Surrogate-model predictions

Q: What does ML-estimated r2SCAN+rVV10 give for ScNiSb (110) [F-43m] with a Mo (110) [Im-3m] overlayer (remark: this method failed a lab check: work of separation)?
A: The work of separation is 3.64 J m-2.

Task: estimate the ML-estimated r2SCAN+rVV10 result for AgTaF6 (001) [P42/mcm] with a KI (100) [Fm-3m] overlayer.
Answer: work of separation 0.54 J m-2

Q: What does ML-estimated r2SCAN+rVV10 give for InP (110) [F-43m] with an YB6 (110) [Pm-3m] overlayer (remark: this method failed a lab check: work of separation)?
A: The work of separation is 1.63 J m-2.

Q: What does ML-estimated r2SCAN+rVV10 give for Y (0001)/Ta-terminated TaB2 (0001) (remark: this method has passed no lab check, and failed one on pairs that react)?
A: The work of separation is 3.34 J m-2.

Q: What does ML-estimated r2SCAN+rVV10 give for LuRh2 (100) [Fd-3m] with a Cr3C (011) [Pnma] overlayer?
A: The work of separation is 4.27 J m-2.

Q: What does ML-estimated r2SCAN+rVV10 give for P63mc AlN(11-20) on I4/mmm Li2CN2(101)?
A: The work of separation is 1.14 J m-2.

Task: estimate the ML-estimated r2SCAN+rVV10 result for NiSb (10-10) [P63/mmc] with a Ti2O3 (01-12) [R-3c] overlayer.
Answer: work of separation 1.37 J m-2

Q: What does ML-estimated r2SCAN+rVV10 give for Ti2O (0001) [P-3m1] with a TiB2 (0001) [P6/mmm] overlayer?
A: The work of separation is 8.88 J m-2.

Q: What does ML-estimated r2SCAN+rVV10 give for MgBr2 (0001) [P-3m1] with a LaH2 (111) [Fm-3m] overlayer (remark: this method failed a lab check: work of separation)?
A: The work of separation is 0.39 J m-2.

Task: estimate the ML-estimated r2SCAN+rVV10 result for FeNi (001) [P4/mmm] with a ZrN (100) [Fm-3m] overlayer.
Answer: work of separation 2.73 J m-2

Q: What does ML-estimated r2SCAN+rVV10 give for Pd7Se2 (001) [P21/c] with a Pt (110) [Fm-3m] overlayer?
A: The work of separation is 3.24 J m-2.

Q: What does ML-estimated r2SCAN+rVV10 give for MoSi2 (101) [I4/mmm] with a Ti2N (110) [P42/mnm] overlayer?
A: The work of separation is 4.56 J m-2.

Task: estimate the ML-estimated r2SCAN+rVV10 result for WO3 (001) [P4/nmm] with a ZrMo2 (110) [Fd-3m] overlayer (remark: this method failed a lab check: work of separation).
Answer: work of separation 2.52 J m-2

Task: estimate the ML-estimated r2SCAN+rVV10 result for SiSe2 (110) [Ibam] with a CuSbS2 (001) [Pnma] overlayer.
Answer: work of separation 0.22 J m-2

Q: What does ML-estimated r2SCAN+rVV10 give for Ni3Si (110) [Pm-3m] with a TaO2 (100) [P42/mnm] overlayer?
A: The work of separation is 2.01 J m-2.

Q: What does ML-estimated r2SCAN+rVV10 give for Fm-3m TaC(100) on Cmcm VB(111)?
A: The work of separation is 3.1 J m-2.

Q: What does ML-estimated r2SCAN+rVV10 give for Pna21 CdP2(010) on Pnma SrCO3(101)?
A: The work of separation is 0.58 J m-2.

Q: What does ML-estimated r2SCAN+rVV10 give for CuGaS2 (101) [I-42d] with an Os (10-10) [P63/mmc] overlayer (remark: this method failed a lab check: work of separation)?
A: The work of separation is 2.16 J m-2.

Task: estimate the ML-estimated r2SCAN+rVV10 result for TaN (10-11) [P-62m] with a Zr5Si3 (10-10) [P63/mcm] overlayer.
Answer: work of separation 3.67 J m-2

Q: What does ML-estimated r2SCAN+rVV10 give for P4/nmm BaHfN2(001) on Pbcm CaNb2O4(100)?
A: The work of separation is 1.07 J m-2.

Task: estimate the ML-estimated r2SCAN+rVV10 result for Fm-3m YP(100) on P4/mmm MnGa(001).
Answer: work of separation 2.48 J m-2

Task: estimate the ML-estimated r2SCAN+rVV10 result for Pd3S (111) [Cmcm] with a WSi2 (110) [I4/mmm] overlayer.
Answer: work of separation 3.42 J m-2

Q: What does ML-estimated r2SCAN+rVV10 give for Rb2PtS2 (011) [Immm] with a Zr (10-10) [P63/mmc] overlayer (remark: this method failed a lab check: work of separation)?
A: The work of separation is 1.34 J m-2.

Task: estimate the ML-estimated r2SCAN+rVV10 result for LiOH (001) [P4/nmm] with a PtTe2 (0001) [P-3m1] overlayer (remark: this method failed a lab check: work of separation).
Answer: work of separation 0.24 J m-2